ML estimates for real and hypothetical materials (not first-principles results):

crystal & symmetry & system & method & remark & result \\
\hline
amorphous La51Sr28Si21 oxide & - & - & ML-r2SCAN with HSE06's shift & a learned potential made the glass; this method failed a lab check & predicted Tauc gap 5.20 eV \\
In0.25Ga0.75As0.3125Sb0.6875/In0.1875Al0.8125As0.125Sb0.875, strained to Al0.375Ga0.625Sb (001) & - & - & ML-HSE06 with spin–orbit coupling & this method failed a lab check & valence-band offset (In0.25Ga0.75As0.3125Sb0.6875 minus In0.1875Al0.8125As0.125Sb0.875) 0.30 eV \\
tetragonal Ga2Ir8As & No. 123 & - & ML-DFT-r2SCAN & - & shear modulus G 124 GPa \\
a-Zr0.8Sc0.2O1.9/1L-MoSe2 interface & - & - & ML-r2SCAN with hybrid band edges & a learned potential made the glass; this method failed a lab check & conduction-band offset (Zr0.8Sc0.2O1.9 minus MoSe2) 1.63 eV \\
(Ta2O5)0.316(SiO2)0.553(MgO)0.132 glass & - & - & an ML model of a learned potential & - & mass density (ρ) 4.75 g/cm³ \\
tetragonal La8Pd9Se12 & No. 122 & - & ML-DFT-r2SCAN & - & electronic dielectric constant 11.9 \\
Co53Zr22Ni21Cr4 glass & - & - & ML-DFT-r2SCAN & a learned potential made the glass & mass density (ρ) 8.20 g/cm³ \\
orthorhombic CaIn2CrF6 & No. 59 & - & ML-DFT-HSE06 & - & predicted band-gap energy 2.72 eV \\
Ba4V2Si4GeO15 & P2 & - & ML-PBEsol+U & without LO-TO splitting & highest-frequency Γ mode without LO–TO splitting 1035 cm-1 \\
hexagonal InHgPd2 & No. 194 & - & ML-DFT-r2SCAN & - & K_0 114 GPa \\
monoclinic SO3 & No. 6 & - & ML-GW (G₀W₀@r2SCAN) & - & predicted band-gap energy 9.45 eV \\
monoclinic Cu2In2Se3S & No. 5 & H_i defect & ML-DFT-HSE06 & further charges may be stable & (+1/0) charge transition level above the VBM 0.90 eV \\
rhombohedral Ca2CNbO6 & No. 146 & - & ML-r2SCAN+U & without LO-TO splitting & highest-frequency Γ mode without LO–TO splitting 1269 cm-1 \\
cubic SiTa(PO4)3 & No. 223 & - & ML-DFT-r2SCAN & - & electronic dielectric constant 2.80 \\
tetragonal La2Hf2O5S2 & No. 139 & at T = 300 K & ML-DFT-r2SCAN & - & lattice contribution to thermal conductivity in the isotopically pure limit 8.9 W/m·K \\
(ZrO2)0.491(La2O3)0.198(TiO2)0.311 glass & - & - & ML-r2SCAN with HSE06's shift & a learned potential made the glass; this method failed a lab check & predicted Tauc gap 4.58 eV \\
tetragonal KLi2AsSe4 & No. 121 & - & ML-r2SCAN+rVV10 & - & predicted band-gap energy 1.19 eV \\
InxGa1−xAs (x = 0.25)/Al0.125Ga0.875As0.875Sb0.125, strained to GaAs (110) & - & - & ML-HSE06 with spin–orbit coupling & this method failed a lab check & conduction-band offset (Al0.125Ga0.875As0.875Sb0.125 minus In0.25Ga0.75As) 0.29 eV \\
monoclinic ZnMnB2O6 & No. 15 & - & ML-r2SCAN+U & - & predicted band-gap energy 1.95 eV \\
triclinic Y3TiC(0 1 0) slab & No. 2 & - & ML-DFT-r2SCAN & - & surface formation energy 1.04 J/m² \\
orthorhombic C5H4O4 & No. 63 & - & ML-r2SCAN+rVV10 & - & predicted band-gap energy 4.04 eV \\
cubic TiSi2N4 & No. 227 & - & ML-DFT-HSE06 & - & electronic dielectric constant 6.23 \\
monoclinic Cs2RbBiCl6 & No. 14 & - & ML-DFT-HSE06 & - & predicted band-gap energy 5.04 eV \\
YCrTiO5 & Pbam & - & ML-r2SCAN+U & - & m_e* 2.64 m0 \\
triclinic Ga6P4O15 & No. 2 & - & ML-DFT-HSE06 & - & predicted band-gap energy 4.29 eV \\
amorphous Al oxynitride with 19% N & - & - & an ML model of a learned potential & - & mass density (ρ) 2.97 g/cm³ \\
SrBi2Ta2O9(100) (Cmc21) on a RbTbSe2(0001) (R-3m) substrate & - & - & ML-r2SCAN+rVV10 with HSE06 band edges & 4f levels left out & valence-band offset (SrBi2Ta2O9 minus RbTbSe2) -3.39 eV \\
(SiO2)0.638(MgO)0.298(Ta2O5)0.064 glass & - & - & ML-DFT-r2SCAN & a learned potential made the glass & predicted electronic band gap taking tail states into account 4.05 eV \\
Bi7In8GaO24 & Amm2 & - & ML-r2SCAN+U & - & m_e* 0.78 m0 \\
Cs2O & I4/m & (121) surface & ML-DFT-r2SCAN & - & ionization potential (IP) 1.77 eV \\
tetragonal Ti10FeSb5(1 0 0) slab & No. 97 & - & ML-DFT-r2SCAN & - & electron work function 4.12 eV \\
SrCaMoTe4 & P-1 & (111) surface & ML-DFT-r2SCAN & - & electron work function 4.70 eV \\